Surrogate-model predictions

compound	functional	remark	work of separation [J/m²]
Im-3m Fe(111) on Pbcn W2C(010)	ML-estimated r2SCAN+rVV10	-	5.29
orthorhombic chromium monoboride (010)/anti-ThCr2Si2-type Gd2BiO2(001) interface	ML-estimated r2SCAN+rVV10	-	2.82
Immm LiC(101) on R-3c GaBO3(10-11)	ML-estimated r2SCAN+rVV10	-	0.81
tetragonal pentatungsten trisilicide (110)/cubic ruthenium monosilicide (100) interface	ML-estimated r2SCAN+rVV10	this method failed a lab check: work of separation	4.25
hexagonal NdGa2(10-11)/rhombohedral B13C2(01-12) interface	ML-estimated r2SCAN+rVV10	-	3.08
cubic cobalt monosilicide (111)/bcc cesium(110) interface	ML-estimated r2SCAN+rVV10	-	1.32
P4/nmm NdOBr(001) on I4/mmm Ba2SnO4(001)	ML-estimated r2SCAN+rVV10	-	0.32
PuBr3-type dysprosium chloride (021)/tetragonal Cu2HgSiTe4(110) interface	ML-estimated r2SCAN+rVV10	-	0.19
orthorhombic ScAlN2(110) [wurtzite (10-10)]/tetragonal lanthanum oxychloride (001) interface	ML-estimated r2SCAN+rVV10	-	0.49
tetragonal Pd4Se(110)/tetragonal barium tungstate (001) interface	ML-estimated r2SCAN+rVV10	this method failed a lab check: work of separation	0.84
monoclinic Sr2Ru3O10(100)/hexagonal Zr3Al3C5(0001) interface	ML-estimated r2SCAN+rVV10	-	3.22
P-6m2 NbN(10-10) on P63/mmc Sr(0001)	ML-estimated r2SCAN+rVV10	-	2.16
cubic zinc sulfide (111)B/monoclinic PbTi3O7(001) interface	ML-estimated r2SCAN+rVV10	-	1.03
Pm-3m LaCd(110) on F-43m GaAs(110)	ML-estimated r2SCAN+rVV10	this method failed a lab check: work of separation	1.9
α-Al(100)/rock-salt terbium arsenide (100) interface	ML-estimated r2SCAN+rVV10	-	1.37
hexagonal NbAu2(10-10)/cubic zirconium nitride (100) interface	ML-estimated r2SCAN+rVV10	-	2.66
tetragonal SrGa4(101)/orthorhombic germanium selenide (100) interface	ML-estimated r2SCAN+rVV10	this method failed a lab check: work of separation	0.83
orthorhombic thallium iodide (111)/trigonal BaMg2P2(10-11) interface	ML-estimated r2SCAN+rVV10	-	0.44
cubic YPd3(110)/α-Ti2Se(010) interface	ML-estimated r2SCAN+rVV10	-	3.07
tetragonal Zr3GeO8(101)/loellingite iron diarsenide (010) interface	ML-estimated r2SCAN+rVV10	-	0.74
monoclinic magnesium tungstate (010)/tetragonal krypton difluoride (101) interface	ML-estimated r2SCAN+rVV10	-	0.39
bismuth(0001)/zirconia(001) (tetragonal zirconia structure)	ML-estimated r2SCAN+rVV10	this method failed a lab check: a work of adhesion's change between two substrates	0.34
tetragonal CoPt(001)/tetragonal SrGa4(112) interface	ML-estimated r2SCAN+rVV10	-	3.47
cubic YZn(111)/rhombohedral RbLuO2(0001) interface	ML-estimated r2SCAN+rVV10	this method failed a lab check: work of separation	0.46
scandium(0001)/zinc oxide (10−10) (wurtzite type)	ML-estimated r2SCAN+rVV10	this method failed a lab check: a work of adhesion's change between two substrates	2.68
A15 trichromium silicide (100)/hexagonal Mo2GaC(10-10) interface	ML-estimated r2SCAN+rVV10	-	3.31
cubic titanium carbide (100)/cubic Ta3Al2C(100) interface	ML-estimated r2SCAN+rVV10	-	3.52
cubic TbHg(110)/tetragonal CdZnTe2(112) [zincblende (110)] interface	ML-estimated r2SCAN+rVV10	this method failed a lab check: work of separation	1.37
orthorhombic CaAg(001)/cubic ScPt(110) interface	ML-estimated r2SCAN+rVV10	-	1.69
hexagonal niobium diselenide (0001)/hexagonal Hf5Si3(0001) interface	ML-estimated r2SCAN+rVV10	-	2.41
cubic titanium nitride (100)/hexagonal indium nitride (11-20) interface	ML-estimated r2SCAN+rVV10	this method failed a lab check: work of separation	2.04
tetragonal Ta2Se(001)/orthorhombic lead(II) oxide (100) interface	ML-estimated r2SCAN+rVV10	this method failed a lab check: work of separation	0.34